Predictions of a model fitted to DFT for possibly hypothetical materials (not first-principles results).

ML-r2SCAN+rVV10 gives C8H12N2NiO4S (Pmc21) a formation enthalpy of -0.39 eV per atom. ML-r2SCAN with HSE06 band edges gives a titanium-on-lanthanum antisite defect (TiLa) in monoclinic La2Ti2S7 (C2/m) (remark: further charges may be stable) a transition level ε(+1/0) measured from the VBM of 1.64 eV. ML-r²SCAN predicts that BaPt deposited on a-ZrO2 (remark: a learned potential made the glass; this method failed a lab check) has an effective metal work function of 3.57 eV. ML-r²SCAN predicts that hexagonal LiAlSi (P63mc) has a modulus of rigidity (G) of 54 GPa. ML-r2SCAN+rVV10 predicts that a (100)-oriented tetragonal LiSiBO4 surface (I-4) has an E_vac − E_VBM of 7.95 eV. ML-r²SCAN gives melt-quenched amorphous Al-P-In-O-N (cation ratio Al:P:In = 76:20:4, N/(N+O) = 0.5) (remark: a learned potential made the glass) a static relative permittivity of 9.4. ML-HSE06 gives a chlorine-for-sulfur substitution (ClS) in orthorhombic BaN2P4S6 (Pbca) (remark: further charges may be stable) a transition level ε(+1/0) measured from the VBM of 1.74 eV. ML-r²SCAN predicts that a (010)-oriented orthorhombic Ta3AuC surface (Cmcm) has a work function Φ of 4.79 eV.